The following values are all machine-learning estimates of the named functional's results, rather than calculations or measurements. Some random noise has been added.

We consider substitutional gallium at the SiGe3 (001) face beneath a layer of amorphous Tm0.7Al0.3O0.91N0.39 (remark: an idealized interface; a learned potential made the glass), for which the estimated r2SCAN energy of segregation (dopant at the optimal interface site minus dopant in the semiconductor) is -0.31 eV.
For substitutional bismuth on the Si site at the junction of amorphous TixSi1−xO2 (x = 0.8) and SiGe (001) (remark: an idealized interface; a learned potential made the glass), the estimated r2SCAN interfacial segregation energy (energy at the preferred interface site, taking the semiconductor interior as zero) is -0.3 eV.
The best-site segregation energy that estimated r2SCAN assigns to interstitial cobalt at the interface of Si (001) with an overlayer of Cr3Si (remark: an idealized interface) is -2.9 eV.
Modelling one sodium atom in an interstitial position sitting between the La (fcc) film and the Si (111) surface (remark: an idealized interface) with estimated r2SCAN, one finds that the interface segregation energy is -0.53 eV.
At the estimated r2SCAN level, the interface segregation energy for substitutional beryllium at the plane of contact between amorphous Al0.6Si0.4O1.7 and Si (001) (remark: an idealized interface; a learned potential made the glass) is -0.8 eV.
Going by estimated r2SCAN, the best-site segregation energy for interstitial zinc at the boundary between SiGe3 (001) and a film of amorphous Ta0.8Zr0.2O2.4 (remark: an idealized interface; a learned potential made the glass) should be -2.7 eV.
For reference, the estimated r2SCAN segregation energy (energy change on moving the dopant from inside the semiconductor to its most stable interface site) for substitutional zinc at the interface between Mo and SiGe (001) (remark: an idealized interface) is about -1.1 eV.
For the dopant segregation energy for a single copper interstitial at the plane of contact between Ir and SiGe (110) (remark: an idealized interface), the estimated r2SCAN value is -2.3 eV.
For interstitial lithium at the Si (001) face beneath a layer of RhSn2 (remark: an idealized interface), the minimum segregation energy (interface minus semiconductor interior, at the most favourable site) expected from estimated r2SCAN is -1.3 eV.
The estimated r2SCAN value of the segregation energy per atom (most stable interface position minus a position inside the semiconductor) for an extra boron atom between lattice sites where TaB meets Si (110) (remark: an idealized interface) is about -4.08 eV.
In the estimated r2SCAN description of substitutional sulfur at the junction of alpha-FeSi2 and Si (001) (remark: an idealized interface), the energy of segregation (dopant at the optimal interface site minus dopant in the semiconductor) is -1.27 eV.
With exchange and correlation described by estimated r2SCAN, the dopant segregation energy (best interface site relative to the semiconductor interior, negative if the interface is preferred) for the Sc_i defect at the interface that Si (001) forms with Pd (fcc) (remark: an idealized interface) is -2.41 eV.
Method: estimated r2SCAN; property: segregation energy (final minus initial energy as the dopant leaves the semiconductor interior for the best interface site); structure: the bismuth-on-Ge substitution at the interface between Mo3Si and Ge (001) (remark: an idealized interface); value: -1.3 eV.
Evaluating the segregation energy (final minus initial energy as the dopant leaves the semiconductor interior for the best interface site) for arsenic at a site normally held by Si located at the Si (110)/BaGe6 boundary (remark: an idealized interface) with estimated r2SCAN gives -1.2 eV.
For reference, the estimated r2SCAN bulk-to-interface transfer energy (dopant energy at the best interface site minus that in the semiconductor) for an interface between amorphous Y0.6B0.4O1.5 and Si (001) containing an interstitial carbon atom (remark: an idealized interface; a learned potential made the glass) is -0.12 eV.
Property: interface segregation energy; system: one bismuth atom in place of a host Si atom located at the Si (001)/amorphous Ho2Si2O7 boundary (remark: an idealized interface; a learned potential made the glass); estimated r2SCAN value: -0.86 eV.
Estimated r2SCAN | the silver interstitial sitting between the MoSi2 film and the Ge (110) surface (remark: an idealized interface) | segregation energy (dopant energy at the best interface site minus that inside the semiconductor) | -2.0 eV
Estimated r2SCAN | an interface between LaZn and Si (001) containing the Bi_Si substitutional defect (remark: an idealized interface) | dopant segregation energy (best interface site relative to the semiconductor interior, negative if the interface is preferred) | -2.2 eV
